Machine-learning estimates, not calculations

formula & symmetry & case & functional & remark & result \\
\hline
4H-SiC & - & (P$_{C}$–Co$_{C}$) defect complex & ML-DFT-HSE06 & shallow levels aren't counted & (3+/2+) CTL above the VBM 0.19 eV \\
tetragonal SrTiO3 & I4/mcm & Ag on Sr's site next to B on Ti's site & ML-DFT-HSE06 & shallow levels aren't counted & (2+/+) CTL above the VBM 0.49 eV \\
alpha-quartz SiO$_2$ & - & (C$_{O}$–As$_{O}$) defect complex & estimated DFT-HSE06 & shallow levels aren't counted & (2+/+) CTL below the CBM 6.22 eV \\
GaAs (gallium arsenide) & - & (Be$_{Ga}$–As$_{Ga}$) defect complex & ML-estimated DFT-HSE06 & - & complex binding energy for (As$_{Ga}$-Be$_{Ga}$)[-] from As$_{Ga}$[0] + Be$_{Ga}$[-] (positive if bound) 0.07 eV \\
Si & - & Br hopping between interstitial positions, singly negative & ML-estimated DFT-HSE06 & - & migration barrier 1.13 eV \\
baddeleyite-type HfO$_2$ & - & (N$_{i}$–Al$_{Hf}$) defect complex & ML-predicted DFT-HSE06 & - & complex binding energy for (Al$_{Hf}$-N$_{i}$)[0] from Al$_{Hf}$[-] + N$_{i}$[+] (positive if bound) 1.38 eV \\
cubic BAs & - & (Mg$_{B}$–As$_{B}$) defect complex & ML-predicted DFT-HSE06 & - & complex binding energy for E$_F$ at midgap (positive if bound) 0.78 eV \\
wurtzite ZnO & P63mc & Ag on Zn's site next to Sr on Zn's site & estimated DFT-HSE06 & shallow levels aren't counted & (+/0) CTL below the CBM 2.26 eV \\
HfZrO$_4$ (hafnium zirconium oxide) & Pc, No. 7 & (P$_{O}$–Na$_{Hf}$) defect complex, an ordered alloy & ML-estimated DFT-HSE06 & - & complex binding energy for (Na$_{Hf}$-P$_{O}$)[0] from Na$_{Hf}$[3-] + P$_{O}$[3+] (positive if bound) 2.65 eV \\
ordered zincblende InGaAs$_2$ & P$\bar{4}$m2, No. 115 & Ti hopping between interstitial positions, singly positive & surrogate DFT-r2SCAN & - & migration barrier 0.96 eV \\
m-ZrO$_2$ & - & (Zr$_{i}$–Cu$_{Zr}$) defect complex & ML-estimated DFT-HSE06 & - & complex binding energy for (Cu$_{Zr}$-Zr$_{i}$)[3+] from Cu$_{Zr}$[-] + Zr$_{i}$[4+] (positive if bound) 2.27 eV \\
zinc-blende InP & F-43m & Ta on In's site next to interstitial O & ML-estimated DFT-HSE06 & - & complex binding energy for (Ta$_{In}$-O$_{i}$)[0] from Ta$_{In}$[0] + O$_{i}$[0] (positive if bound) 0.36 eV \\
InGaZnO4 & P2/m & La on Ga's site next to Mg on Zn's site, an ordered alloy & estimated DFT-HSE06 & - & complex binding energy for (La$_{Ga}$-Mg$_{Zn}$)[+] from La$_{Ga}$[+] + Mg$_{Zn}$[0] (positive if bound) 0.05 eV \\
bixbyite In$_2$O$_3$ & - & (Ta$_{In}$–C$_{O}$) defect complex & surrogate DFT-HSE06 & - & complex binding energy for (C$_{O}$-Ta$_{In}$)[6+] from C$_{O}$[4+] + Ta$_{In}$[2+] (positive if bound) -2.69 eV \\
AlN (aluminum nitride) & - & vacancy-mediated I diffusion on the N sublattice, singly positive & estimated DFT-r2SCAN & - & migration barrier 5.1 eV \\
Ni & - & vacancy-mediated Lu diffusion on the Ni sublattice & ML-DFT-r2SCAN & - & migration barrier 1.44 eV \\